Surrogate-model predictions

According to ML-estimated HSE06, interstitial C next to interstitial Mn in HfZrO4 in Pc (an ordered alloy) has a binding energy when E_F lies at mid-gap of 0.28 eV.
At the surrogate HSE06 level, the 1NN complex of Pd at a site normally held by Si with substitutional Mo on the Si site in silicon shows a binding energy (positive if they attract) (Mo_Si(+2) + Pd_Si(0) → Mo_Si–Pd_Si(+2)) of 0.84 eV.
At the ML-HSE06 level, the As_O-F_O complex in wurtzite ZnO in P63mc shows a stabilization energy of the pair in As_O(-1) + F_O(+1) → As_O–F_O(0) of 0.59 eV.
According to ML-HSE06, Zn at a site normally held by Si as a nearest neighbour of C substituting for O in quartz (SiO2) in P3221 has a binding energy of the pair in charge state 0 of 5.28 eV.